# Predictions of a model fitted to DFT (not first-principles results)

amorphous Al/La-doped SiO$_{2}$ (17 cation % Al and 4 cation % La) by ML-DFT-HSE06 (remark: a learned potential made the glass) => estimated E$_{gap}$ (incl. tail states) 5.9 eV
BiAlRh4Mg2 [P4/mmm, no. 123] by ML-DFT-r2SCAN => ω$_{p}$ 4.0 eV
tetragonal Bi$_{2}$O$_{2}$Te [I4/mmm, #139] by ML-DFT-r2SCAN => electronic part of the relative permittivity (ε$_{el}$) 14
Tb$_{0.6}$Nb$_{0.4}$O$_{1.9}$/GaAs interface by ML-r²SCAN with hybrid band edges (remark: a learned potential made the glass; this method failed a lab check; 4f levels left out) => conduction band offset (barrier for electrons) 1.3 eV
orthorhombic Na$_{2}$GeS$_{3}$ (010) [Cmc2$_{1}$, #36] by ML-DFT-r2SCAN => ionisation energy 5.3 eV
tetragonal PrPdSi [I4$_{1}$md, #109] by ML-DFT-r2SCAN => shear modulus μ 35 GPa
triclinic Ba$_{3}$Si$_{2}$Ge$_{2}$Te$_{3}$O$_{20}$ [P1, #1] by ML-DFT-r2SCAN => shear modulus μ 50 GPa
CdAlSbS [R3] by ML-r²SCAN+rVV10 => estimated E$_{g}$ 1.2 eV
BaLaZnWO5N [P1] by ML-DFT-r2SCAN => K$_{0}$ 132 GPa
largely disordered Zr$_{3}$Ba in contact with SiO$_{2}$ by ML-DFT-r2SCAN (remark: a learned potential made the glass; this method failed a lab check) => effective work function 2.9 eV
monoclinic Ba$_{2}$ScSe$_{5}$ [Cm, #8] by ML-r²SCAN+rVV10 => ΔE$_{f}$ -1.8 eV atom⁻¹
orthorhombic Cd$_{2}$HgSe$_{2}$S (310) [Cmc2$_{1}$, #36], from the bulk band edges by ML-DFT-HSE06 => ionisation energy 6.2 eV
fcc Os, Bi as a dilute alloying solute by ML-DFT-r2SCAN => heat of solution ΔH$_{sol}$ from the pure element 3.9 eV
monoclinic Cu$_{5}$O$_{4}$F [P2$_{1}$/m, #11] by ML-r²SCAN+rVV10 => estimated E$_{g}$ 0.0 eV
Ir2O3F [Cmmm] by ML-DFT-r2SCAN => estimated E$_{g}$ 0.0 eV
P$_{2}$Hf$_{2}$O$_{9}$/4H-SiC interface by ML-r²SCAN with hybrid band edges (remark: a learned potential made the glass; this method failed a lab check) => conduction band offset (barrier for electrons) 2.6 eV